CsBiTe2 (space group I41/amd, #141) / ML-r²SCAN / volume per atom 43.1 Å³ per atom
Rb4BaSn2Pb4 (space group P-1, #2) / ML-r2SCAN+rVV10 / Young's modulus of elasticity 20.0 GPa
OsZnSn (space group I4/mmm, #139) / ML-r²SCAN / B 152 GPa
Sr3Y2O6 (space group I4/mmm, #139), (103) surface plane, from the bulk band edges / ML-r²SCAN / conduction band minimum below the vacuum level 0.09 eV